Estimates, from a fitted model

# ML-estimated Debye θ [K]; ML-estimated rigidity modulus [gigapascals]; ML-estimated melting point [kelvins]; ML-estimated formation enthalpy per atom [eV/atom]; ML-estimated volume per atom [Å³]
Zr$_{0.6}$Ta$_{0.4}$B$_{1.97}$: 780 238 3400 -0.95 9.61
Yb4NiCd: 161 18.9 880 -0.30 27.6
HoRhS$_5$: 313 38.3 1400 -1.09 19.19
Nb6Fe4.2Co2.8: 393 79 1600 -0.16 14.10
Na2YBi2Se2O4 (I4/mmm): 240 28.8 1200 -1.80 18.52
LaSiRh: 210 21.1 1700 -1.00 21.4
Mg2In6Sn3Ir3: 228 42.9 1100 -0.36 21.5
Hg$_2$Bi$_6$As$_2$Ir$_6$O$_{27}$: 280 40.0 1300 -1.12 13.46
RbCl$_{0.99}$F$_{0.01}$: 168 7.6 960 -2.25 35.6
pyrochlore Sc$_2$Ge$_2$O$_7$: 728 124 1900 -2.89 10.04
VNi2Ge: 266 43.6 1500 -0.33 12.12
K$_2$Fe$_5$S$_9$: 237 13.0 1000 -0.74 21.8
CaRu2In2: 238 37.3 1400 -0.18 20.5
CeInBr (P-62m): 179 21.4 1300 -1.39 29.5
LiYb$_2$TlGe$_2$: 190 25.0 1200 -0.61 22.0
CdSnAsP: 246 27.0 980 -0.17 26.3
Au$_{0.4}$Pt$_{0.6}$Te$_2$: 188 27.1 1100 -0.20 25.5
K$_4$S$_3$: 232 9.7 930 -1.16 30.4
NaFe$_2$S$_2$ (I4/mmm, No. 139): 283 23.6 1300 -0.75 17.14
RbInTe$_2$ (I$\bar{4}$2d, No. 122): 136 10.1 990 -0.80 37.8
Ba2Pd2Ge: 176 18.1 1200 -0.73 26.7
CuH$_2$: 412 28.5 600 0.13 7.43
ErRh2P2: 347 75 1900 -1.13 15.32
IrMn$_2$O: 336 81 1800 -1.03 12.28
Ti$_{21}$Sn$_2$B$_6$: 490 77 1900 -0.43 14.97
Ga$_{14.13}$Sr$_8$C$_{27}$Ge$_{4.87}$: 381 51 1400 -0.06 15.71
VBiS: 198 29.2 1200 -0.62 20.7
ZnMnB: 510 86 1400 -0.28 10.58
CoTe$_2$Pd$_2$ (P2$_1$/m, No. 11): 214 33.1 1100 -0.31 18.44
LaSn$_2$Rh$_2$: 239 40.3 1800 -0.82 21.1
Pd$_3$LiSi$_{0.02}$Ge$_{0.98}$: 248 39.1 1200 -0.58 14.26
Eu$_3$In$_8$ (Immm, No. 71): 183 25.2 1100 -0.49 26.8